{"formula": "ScZnGe", "sg": "Pnma", "xc": "ML-r2SCAN meta-GGA", "real part of the relative permittivity at 633 nm": 5.2}
{"formula": "CaSi2Ni10As4", "sg": "Fmmm, #69", "xc": "ML-r2SCAN meta-GGA", "real part of the relative permittivity at 633 nm": -3.3}
{"formula": "Cu15In", "sg": "P-6m2, #187", "xc": "ML-r2SCAN meta-GGA", "real part of the relative permittivity at 633 nm": -13.5}
{"formula": "Nd2MoC2", "sg": "P42/mnm, #136", "xc": "ML-r2SCAN meta-GGA", "real part of the relative permittivity at 633 nm": 2.5}
{"formula": "Al3Ga8Cu3Ag4", "sg": "R32, #155", "xc": "ML-r2SCAN meta-GGA", "real part of the relative permittivity at 633 nm": -25.3}
{"formula": "Ca2VO2", "sg": "I4/mmm", "xc": "ML-r2SCAN meta-GGA", "real part of the relative permittivity at 633 nm": 3.0}
{"formula": "SrRuGe4", "sg": "F-43m, #216", "xc": "ML-r2SCAN meta-GGA", "real part of the relative permittivity at 633 nm": 3.7}
{"formula": "Ti3NbIr", "sg": "P-1, #2", "xc": "ML-r2SCAN meta-GGA", "real part of the relative permittivity at 633 nm": -3.2}
{"formula": "Nb5AlSn3", "sg": "P63/mcm, #193", "xc": "ML-r2SCAN meta-GGA", "real part of the relative permittivity at 633 nm": 1.0}
{"formula": "Sc3RuGa3Sn2", "sg": "P-62m", "xc": "ML-r2SCAN meta-GGA", "real part of the relative permittivity at 633 nm": 12.1}
{"formula": "SrIrAgGe", "sg": "P4/nmm", "xc": "ML-r2SCAN meta-GGA", "real part of the relative permittivity at 633 nm": -2.6}
{"formula": "Cr6SnAs", "sg": "Pm-3", "xc": "ML-r2SCAN meta-GGA", "real part of the relative permittivity at 633 nm": 7.6}
{"formula": "Sr2Ca4CrIn3Te2", "sg": "I4/mmm, #139", "xc": "ML-r2SCAN meta-GGA", "real part of the relative permittivity at 633 nm": 2.6}
{"formula": "Y16Al12Rh7Au3", "sg": "Pnma, #62", "xc": "ML-r2SCAN meta-GGA", "real part of the relative permittivity at 633 nm": -0.3}
{"formula": "Ca2RhAl6", "sg": "P4/nbm, #125", "xc": "ML-r2SCAN meta-GGA", "real part of the relative permittivity at 633 nm": -4.4}
{"formula": "Nb6Ta5Ca", "sg": "Immm, #71", "xc": "ML-r2SCAN meta-GGA", "real part of the relative permittivity at 633 nm": -8.1}
{"formula": "TaNb4Ga2Fe6Ru2", "sg": "P63/mmc, #194", "xc": "ML-r2SCAN meta-GGA", "real part of the relative permittivity at 633 nm": -0.6}
{"formula": "Cu32Rh4Se7S", "sg": "Immm, #71", "xc": "ML-r2SCAN meta-GGA", "real part of the relative permittivity at 633 nm": -0.2}
{"formula": "Au6PdZn2", "sg": "P-62m", "xc": "ML-r2SCAN meta-GGA", "real part of the relative permittivity at 633 nm": -12.0}
{"formula": "CaNiSi2", "sg": "Cmcm, #63", "xc": "ML-r2SCAN meta-GGA", "real part of the relative permittivity at 633 nm": 0.2}
{"formula": "ZrSc2Fe9S6N3", "sg": "R3m, #160", "xc": "ML-r2SCAN meta-GGA", "real part of the relative permittivity at 633 nm": 5.5}
{"formula": "SmInGe", "sg": "R-3, #148", "xc": "ML-r2SCAN meta-GGA", "real part of the relative permittivity at 633 nm": 4.6}
{"formula": "CaFePtAl2", "sg": "Imm2", "xc": "ML-r2SCAN meta-GGA", "real part of the relative permittivity at 633 nm": -7.9}
{"formula": "LaAu6Si2", "sg": "P4/mmm, #123", "xc": "ML-r2SCAN meta-GGA", "real part of the relative permittivity at 633 nm": -5.1}
{"formula": "Pd8PRh2", "sg": "C2/m", "xc": "ML-r2SCAN meta-GGA", "real part of the relative permittivity at 633 nm": -14.3}
{"formula": "Mg3Zn2Au3", "sg": "Cmcm, #63", "xc": "ML-r2SCAN meta-GGA", "real part of the relative permittivity at 633 nm": -21.7}
{"formula": "SrSi2", "sg": "I41/amd, #141", "xc": "ML-r2SCAN meta-GGA", "real part of the relative permittivity at 633 nm": -4.0}
{"formula": "Sr6Mg5In", "sg": "Cmmm, #65", "xc": "ML-r2SCAN meta-GGA", "real part of the relative permittivity at 633 nm": -5.5}
{"formula": "Y4LaSe4", "sg": "P4mm, #99", "xc": "ML-r2SCAN meta-GGA", "real part of the relative permittivity at 633 nm": -4.6}
{"formula": "CaMn", "sg": "Imma, #74", "xc": "ML-r2SCAN meta-GGA", "real part of the relative permittivity at 633 nm": -5.3}
{"formula": "YNiFe", "sg": "P4/nmm, #129", "xc": "ML-r2SCAN meta-GGA", "real part of the relative permittivity at 633 nm": -2.1}
{"formula": "Fe2In5Ni", "sg": "I4/mmm, #139", "xc": "ML-r2SCAN meta-GGA", "real part of the relative permittivity at 633 nm": -1.6}